Pt (111)–GaS monolayer interface by ML-r²SCAN+rVV10 with HSE06 band edges (remark: this method failed a lab check) => n-type Schottky barrier height 1.12 eV
La₂SnSe in #166 by ML-r²SCAN+rVV10 (remark: without LO-TO splitting) => ω_max(Γ) 157 1/cm
ScPt₂BC in #63 by ML-r2SCAN => plasma frequency ωp 4.41 eV
glassy 58.7Sc₂O₃–34.9ZrO₂–6.3SiO₂ (mol%) by ML-r²SCAN+rVV10 (remark: a learned potential made the glass) => ρ 4.23 g/cm3
KCaF₃ in #62, La substituting for Ca by ML-r²SCAN with HSE06 band edges (remark: further charges may be stable) => trap level Et − Ev (+/0) 8.26 eV
VPt₃/InAlP₂ (001) interface by ML-r2SCAN => interfacial energy γ 0.23 J m-2
junction between Ba₀.₅Sr₀.₅HfO₃ and BaHf₀.₅Zr₀.₅O₃, coherently strained to (001)-oriented Sr₀.₅Pb₀.₅SnO₃ by an ML model of a dielectric-dependent hybrid + SOC (remark: this method failed a lab check) => CBO (BaHf₀.₅Zr₀.₅O₃ − Ba₀.₅Sr₀.₅HfO₃) -0.46 eV
Mg₃As₂ in #164, at 300 K by ML-r²SCAN+rVV10 => isotopically pure lattice thermal conductivity 2.23 W/m·K
ordered MnAs₀.₅P₀.₅ in #59, (010) facet by ML-r2SCAN => H adsorption energy (r2SCAN) -0.23 eV
Pt/c-BN (001) interface by ML-r²SCAN with HSE06 band edges (remark: this method failed a lab check) => n-type Schottky barrier height 3.46 eV
La4SbAsS2 in P2/m by ML-HSE06 => predicted band gap 0.00 eV
glassy As₅₄Ge₁₅Bi₃₁ by ML-r²SCAN with HSE06's shift (remark: a learned potential made the glass; this method failed a lab check) => predicted E_Tauc 0.66 eV